ML-r²SCAN with HSE06's shift predicts that amorphous Sb38Ge13Te49 (remark: a learned potential made the glass; this method failed a lab check) has a predicted Tauc gap of 0.50 eV.

ML-r²SCAN with HSE06's shift predicts that non-crystalline Ge₁₁Sb₄₁Se₄₈ (remark: a learned potential made the glass; this method failed a lab check) has a predicted Tauc gap of 0.83 eV.

ML-r²SCAN with HSE06's shift gives amorphous Ge32Sb8Se28Te32 (remark: a learned potential made the glass; this method failed a lab check) a predicted Tauc gap of 0.77 eV.

ML-r²SCAN with HSE06's shift predicts that non-crystalline Sb₃₂Te₃₀Se₃₈ (remark: a learned potential made the glass; this method failed a lab check) has a predicted Tauc gap of 0.88 eV.